Surrogate-model predictions

When N on O's site next to a vacancy of Hf in HfO2 (space group Pca21) is calculated with estimated DFT-HSE06, the binding energy (positive if they attract) (N_O(-1) + v_Hf(-4) → N_O–v_Hf(-5)) is -0.75 eV. When the lithium–magnesium complex ($\mathrm{Li_{Zr}}$–$\mathrm{Mg_{Zr}}$) in baddeleyite (ZrO$_{2}$) is calculated with ML-estimated DFT-HSE06 (remark: shallow levels aren't counted), the transition level above valence band (-3/-5) is 2.37 eV. When the chromium–lithium complex ($\mathrm{Cr_{i}}$–$\mathrm{Li_{i}}$) in w-AlN is calculated with ML-estimated DFT-HSE06, the binding energy (positive if they attract) (Cr_i(+2) + Li_i(+1) → Cr_i–Li_i(+3)) is -0.83 eV. When the tantalum–copper complex ($\mathrm{Ta_{Zn}}$–$\mathrm{Cu_{i}}$) in wurtzite ZnO is calculated with ML-estimated DFT-HSE06, the binding energy (positive if they attract) (Ta_Zn(+1) + Cu_i(+1) → Ta_Zn–Cu_i(+2)) is -0.33 eV. When Cl on C's site next to interstitial Be in C (space group Fd-3m) is calculated with surrogate DFT-HSE06 (remark: shallow levels aren't counted), the transition level above valence band (+2/+1) is 2.18 eV. When the molybdenum–zinc complex ($\mathrm{Mo_{W}}$–$\mathrm{Zn_{W}}$) in 2H-WSe$_{2}$ is calculated with ML-estimated DFT-HSE06 (remark: shallow levels aren't counted), the transition level above valence band (-1/-2) is 0.73 eV. We ran ML-DFT-HSE06 on $\mathrm{As_{i}}$ diffusion in 4H-SiC (q = +3) and found that its migration barrier is 2.55 eV. We ran ML-predicted DFT-HSE06 on Ag on Zr's site next to Zn on Hf's site in HfZrO4 (space group Pc) (an ordered alloy) (remark: shallow levels aren't counted) and found that its transition level above valence band (+2/+1) is 0.33 eV. When the cobalt–iron complex ($\mathrm{Co_{i}}$–$\mathrm{Fe_{i}}$) in zinc-blende CdTe (space group F$\bar{4}$3m) is calculated with surrogate DFT-HSE06, the binding energy (positive if they attract) (Fermi level at the valence band's top) is -0.69 eV. We ran ML-DFT-HSE06 on the silver–nickel complex ($\mathrm{Ag_{Ga}}$–$\mathrm{Ni_{i}}$) in monoclinic Ga$_{2}$O$_{3}$ and found that its binding energy (positive if they attract) (between neutral defects) is 4.72 eV. We ran estimated DFT-HSE06 on the lithium–zirconium complex ($\mathrm{Li_{Zn}}$–$\mathrm{Zr_{In}}$) in InGaZnO$_{4}$ (space group P2/m) (ordered alloy structure) and found that its binding energy (positive if they attract) (Fermi level at the conduction band's bottom) is 0.43 eV. When $\mathrm{Sn_{i}}$ diffusion in ordered zinc-blende Si$_{0.5}$Ge$_{0.5}$ (q = -1) is calculated with ML-estimated DFT-r2SCAN, the migration barrier is 1.04 eV. We ran ML-predicted DFT-HSE06 on Zn on Ga's site next to interstitial Na in zinc-blende GaAs (space group F-43m) and found that its binding energy (positive if they attract) (Zn_Ga(-1) + Na_i(+1) → Zn_Ga–Na_i(0)) is 0.4 eV. When C on O's site next to Lu on Hf's site in HfSiO4 (space group I41/amd) is calculated with ML-DFT-HSE06 (remark: shallow levels aren't counted), the transition level below conduction band (0/-1) is 3.86 eV. When $\mathrm{Re_{i}}$ diffusion in garnet Y$_{3}$Al$_{5}$O$_{12}$ (q = +1) is calculated with surrogate DFT-r2SCAN, the migration barrier is 1.29 eV. We ran ML-predicted DFT-HSE06 on the titanium–copper complex ($\mathrm{Ti_{Mg}}$–$\mathrm{Cu_{i}}$) in MgO (space group Fm$\bar{3}$m) and found that its binding energy (positive if they attract) (Ti_Mg(+2) + Cu_i(+2) → Ti_Mg–Cu_i(+4)) is -1.46 eV. When the vacancy–chromium complex ($\mathrm{V_{W}}$–$\mathrm{Cr_{i}}$) in 2H-WS$_{2}$ is calculated with ML-predicted DFT-HSE06 (remark: shallow levels aren't counted), the transition level above valence band (-1/-2) is 1.47 eV. We ran surrogate DFT-HSE06 on the beryllium–carbon complex ($\mathrm{Be_{Ge}}$–$\mathrm{C_{Ge}}$) in Ge-I and found that its binding energy (positive if they attract) (Fermi level at mid-gap) is 0.05 eV. When $\mathrm{Na_{i}}$ diffusion in bixbyite Y$_{2}$O$_{3}$ (q = +1) is calculated with ML-predicted DFT-r2SCAN, the migration barrier is 1.43 eV. We ran ML-DFT-HSE06 on the manganese–tantalum complex ($\mathrm{Mn_{Ga}}$–$\mathrm{Ta_{In}}$) in CuAu-type In$_{0.5}$Ga$_{0.5}$As (ordered alloy structure) and found that its binding energy (positive if they attract) (Fermi level at mid-gap) is 0.6 eV. When the lithium–manganese complex ($\mathrm{Li_{Mo}}$–$\mathrm{Mn_{i}}$) in molybdenite (MoS$_{2}$) (space group P6$_{3}$/mmc) is calculated with ML-DFT-HSE06, the binding energy (positive if they attract) (Fermi level at mid-gap) is 2.86 eV. We ran ML-DFT-HSE06 on the chlorine–rhenium complex ($\mathrm{Cl_{N}}$–$\mathrm{Re_{Ga}}$) in wurtzite GaN (space group P6$_{3}$mc) and found that its binding energy (positive if they attract) (Cl_N(+2) + Re_Ga(+2) → Cl_N–Re_Ga(+4)) is -1.93 eV. We ran surrogate DFT-r2SCAN on the palladium–vacancy pair moving on the silver sublattice in fcc Ag and found that its migration barrier is 0.7 eV. We ran ML-DFT-HSE06 on Nb on In's site next to interstitial K in bixbyite In2O3 (space group Ia-3) and found that its binding energy (positive if they attract) (Fermi level at mid-gap) is -0.59 eV. When Br on N's site next to Lu on Si's site in β-Si3N4 (space group P63/m) is calculated with ML-predicted DFT-HSE06, the binding energy (positive if they attract) (Br_N(-2) + Lu_Si(-1) → Br_N–Lu_Si(-3)) is -0.34 eV. When Co migration by the interstitial mechanism in ZnSe (space group F-43m) (zinc-blende, charge +3) is calculated with ML-estimated DFT-r2SCAN, the migration barrier is 0.84 eV. When the sulfur–chromium complex ($\mathrm{S_{Si}}$–$\mathrm{Cr_{i}}$) in diamond cubic Si (space group Fd$\bar{3}$m) is calculated with ML-estimated DFT-HSE06, the binding energy (positive if they attract) (Fermi level at the conduction band's bottom) is 1.4 eV. We ran ML-predicted DFT-HSE06 on P on Te's site next to interstitial Fe in ZnTe (space group F-43m) and found that its binding energy (positive if they attract) (Fermi level at mid-gap) is 0.39 eV. When the silver–chlorine complex ($\mathrm{Ag_{Sn}}$–$\mathrm{Cl_{O}}$) in rutile SnO$_{2}$ is calculated with estimated DFT-HSE06 (remark: shallow levels aren't counted), the transition level above valence band (+1/0) is 0.67 eV. We ran ML-predicted DFT-HSE06 on Be on Al's site next to interstitial O in alpha-Al2O3 (space group R-3c) and found that its binding energy (positive if they attract) (Be_Al(+1) + O_i(+1) → Be_Al–O_i(+2)) is 1.21 eV. We ran ML-predicted DFT-HSE06 on the silver–bromine complex ($\mathrm{Ag_{La}}$–$\mathrm{Br_{O}}$) in rhombohedral LaAlO$_{3}$ and found that its binding energy (positive if they attract) (Ag_La(-2) + Br_O(+1) → Ag_La–Br_O(-1)) is 1.18 eV. When interstitial C next to interstitial H in Si2N2O (space group Cmc21) is calculated with ML-predicted DFT-HSE06, the binding energy (positive if they attract) (between neutral defects) is 3.07 eV.